Machine-learning estimates, not calculations

compound	case	theory	result
3C-SiC	complex of a carbon atom occupying a silicon site and zinc at a carbon site	ML-HSE06	complex binding energy, C_Si(0) + Zn_C(+1) → C_Si–Zn_C(+1) 2.23 eV
ferroelectric orthorhombic HfO2	nearest-neighbour configuration of one W atom in place of a host Hf atom and an empty O lattice site	surrogate HSE06	binding energy (positive if they attract) (W_Hf(-3) + v_O(0) → W_Hf–v_O(-3)) 1.66 eV